Formula & Space group & Case & Theory & Remark & Result \\
\hline
hexagonal CdSe (11$\bar{2}$0)/hexagonal MoTe$_2$ (0001) & - & - & ML-r2SCAN+rVV10 & this method failed a lab check & work of separation 0.26 J/m² \\
TaPt$_6$Zn & #123 & - & ML-DFT-r2SCAN & - & predicted band gap 0.00 eV \\
K0.5Ag0.5TaO3/La0.5Bi0.5ScO3 on KTaO3(001) & - & - & an ML model of a dielectric-dependent hybrid + spin-orbit coupling & this method failed a lab check & hole barrier from the first layer into the second -0.70 eV \\
β-(Al$_{0.375}$Ga$_{0.625}$)$_2$O$_3$/β-Al$_{1.25}$In$_{0.5}$Ga$_{0.25}$O$_3$ heterostructure, (010) orientation, at the in-plane lattice constant of β-Al$_{0.25}$Ga$_{1.75}$O$_3$ & - & - & an ML model of a dielectric-dependent hybrid + spin-orbit coupling & this method failed a lab check & electron barrier from the first layer into the second -0.43 eV \\
MgZrO$_3$ (magnesium zirconate) & #148 & - & ML-HSE06+D3 & - & predicted band gap 6.34 eV \\
Sr$_4$Y$_3$InAg$_4$Te$_{12}$ & #8 & - & ML-r2SCAN+rVV10 & - & formation energy -1.26 eV/atom \\
Hf$_3$ScSb$_7$ & #25 & (100) facet & ML-RPBE & - & adsorption energy of H by RPBE -0.11 eV \\
La4PtAu & C2/c & - & ML-DFT-r2SCAN & - & plasma frequency 2.27 eV \\
amorphous Si–B–O–N (34.5 at.% Si, 6.6 at.% B, 19.5 at.% O and 39.5 at.% N) & - & - & ML-r2SCAN+rVV10 & a learned potential made the glass & density 2.75 g/cm³ \\
Zn7Te7Pb6W2 & P21/c & Pb and W on each other's sites, charge: 0 & ML-r2SCAN+U & - & energy to exchange two nearby atoms 2.20 eV \\
Zn$_5$Cu$_8$Si$_3$B$_4$Au$_8$ & #65 & paired Cu-on-Zn and Zn-on-Cu antisites, charge: 0 & ML-DFT-r2SCAN & - & energy to exchange two nearby atoms 0.02 eV \\
Sr3CaGe2O6 & P-3m1 & - & ML-DFT-r2SCAN & - & formation energy -2.56 eV/atom \\
Zn in Al at 700 K & - & - & ML-DFT-r2SCAN & - & free energy of segregation to grain boundaries -0.16 eV \\
HfCuSn & #186 & - & ML-DFT-r2SCAN & - & predicted band gap 0.00 eV \\
trigonal lithium potassium sulfate & - & - & ML-DFT-r2SCAN & - & static dielectric constant 5.43 \\
Mn$_2$AlSn$_2$ & #127 & (201) facet & ML-DFT-r2SCAN & - & work function 4.27 eV \\
Hf & P63/mmc & dilute Ag solute & ML-DFT-r2SCAN & - & heat of solution from its element 0.45 eV \\
Zr$_5$Al$_3$ZnC$_5$ & #174 & - & ML-DFT-r2SCAN & - & plasma frequency 2.82 eV \\
InAlAs (In content 68.75%)/In$_{0.1875}$Al$_{0.75}$Ga$_{0.0625}$As$_{0.9375}$Sb$_{0.0625}$ heterostructure, (001) orientation, at the in-plane lattice constant of GaSb & - & - & ML-HSE06 + spin-orbit coupling & this method failed a lab check & electron barrier from the first layer into the second 0.50 eV \\
orthorhombic terbium chromite & - & (100) facet & ML-DFT-r2SCAN & 4f levels left out & ionization potential 5.00 eV \\
HgAl$_2$Se$_4$ & #148 & (10$\bar{1}$4) facet, from the bulk band edges & ML-DFT-r2SCAN & - & ionization potential 6.55 eV \\
LuDyFe$_2$O$_6$ & #31 & - & ML-TASK & 4f levels left out & predicted band gap 1.90 eV \\
antimony in titanium at 600 K & - & - & ML-DFT-r2SCAN & - & free energy of segregation to grain boundaries -0.31 eV \\
Sr$_2$CuCrAsO$_3$ & #129 & paired Cr-on-Cu and Cu-on-Cr antisites, charge: 0 & ML-DFT-r2SCAN & - & energy to exchange two nearby atoms 2.84 eV \\
C & P63/mmc & dilute Al solute & ML-r2SCAN+rVV10 & - & heat of solution from its element 6.03 eV \\
Na2InAlS4 & I-4 & (110) surface & an ML model of the study of adsorption in HSE06+D4 (starting from r2SCAN's structures) & - & adsorption energy of H by HSE06+D4 0.44 eV \\
Sr$_2$Yb$_6$TiSi$_6$O$_{25}$ & #1 & - & ML-DFT-r2SCAN & without LO-TO splitting & highest zone-center phonon 1058 cm-1 \\
AlGa$_4$CuTe$_6$S$_2$ & #44 & - & ML-r2SCAN and r2SCAN+rVV10 & - & static dielectric constant 11.7 \\
NiGe (011) on Ga$_2$AsP (100) [zincblende (110)] & - & - & ML-r2SCAN+rVV10 with HSE06 band edges & this method failed a lab check & electron barrier 1.18 eV \\
amorphous Ga58La42 oxynitride with 34% N & - & - & an ML model of a learned potential & - & density 5.31 g/cm³ \\
ordered Mg$_{0.75}$Cd$_{0.125}$Zn$_{0.125}$O & #123 & - & ML-r2SCANh & - & formation energy -2.54 eV/atom \\
Co$_2$Si (100)/CuInSe$_2$ (101) & - & - & ML-r2SCAN+rVV10 & this method failed a lab check & work of separation 2.36 J/m² \\